| Compound | Theory | Remark | Estimated Tauc gap [eV] |
|---|---|---|---|
| melt-quenched amorphous WGeHfZrOxNy (W:Ge:Hf:Zr = 42:24:23:11, O:N = 95:5) | ML-r2SCAN with HSE06's shift | a learned potential made the glass; this method failed a lab check | 4.05 |
| melt-quenched amorphous Y0.9W0.1O1.65 | ML-r2SCAN with HSE06's shift | a learned potential made the glass; this method failed a lab check | 4.42 |
| melt-quenched amorphous Ge0.28As0.17Te0.55 | ML-r2SCAN with HSE06's shift | a learned potential made the glass; this method failed a lab check | 0.58 |
| amorphous Fe54La46 oxide | ML-r2SCAN with HSE06's shift | a learned potential made the glass; this method failed a lab check | 4.29 |
| melt-quenched amorphous Sn0.84Si0.16O2 | ML-r2SCAN with HSE06's shift | a learned potential made the glass; this method failed a lab check | 2.52 |
| melt-quenched amorphous Zr0.81Al0.13Hf0.06O1.935 | ML-r2SCAN with HSE06's shift | a learned potential made the glass; this method failed a lab check | 5.15 |
| amorphous Ge21Se61Te18 | ML-r2SCAN with HSE06's shift | a learned potential made the glass; this method failed a lab check | 1.35 |
| melt-quenched amorphous W0.75Sr0.14Ge0.11O2.61 | ML-r2SCAN with HSE06's shift | a learned potential made the glass; this method failed a lab check | 4.22 |